Estimates for ideal, clean interfaces

I4/mmm Ca2ZnN2(110) on Pnma BiCuS2(001) / ML-r2SCAN+rVV10 / work of separation W$_{sep}$ 0.8 J m⁻²
cubic CsH(100) on a cubic RbF(100) substrate / ML-r2SCAN+rVV10 / work of separation W$_{sep}$ 0.16 J m⁻²
antiperovskite Na$_{3}$OCl(100) on a half-Heusler ZrCoBi(100) substrate / ML-r2SCAN+rVV10 / work of separation W$_{sep}$ 1.54 J m⁻²
antiperovskite Ti$_{3}$AlN(110) on a rhombohedral B(11-20) substrate / ML-r2SCAN+rVV10 (remark: this method failed a lab check: work of separation) / work of separation W$_{sep}$ 4.68 J m⁻²
trigonal Zr$_{5}$Te$_{6}$(10-10) on a hexagonal NbSe$_{2}$(0001) substrate / ML-r2SCAN+rVV10 / work of separation W$_{sep}$ 0.5 J m⁻²
rhombohedral Sb(0001) on a hexagonal CrSb(10-10) substrate / ML-r2SCAN+rVV10 / work of separation W$_{sep}$ 0.74 J m⁻²
tetragonal Sr$_{2}$ZnN$_{2}$(110) on a scheelite CaWO$_{4}$(101) substrate / ML-r2SCAN+rVV10 / work of separation W$_{sep}$ 1.23 J m⁻²
Fm-3m ErSb(100) on P63/mmc Co(10-11) / ML-r2SCAN+rVV10 / work of separation W$_{sep}$ 2.38 J m⁻²